Machine-learning estimates, not calculations

Within ML-estimated DFT-HSE06, the (Ba_{Hf}–O_{Hf}) defect complex in monoclinic HfO2 (P21/c) is found to have a complex binding energy (isolated defects minus complex) for (Ba_{Hf}-O_{Hf})′′ formed from Ba_{Hf}′′ + O_{Hf}^{×} of 1.62 eV.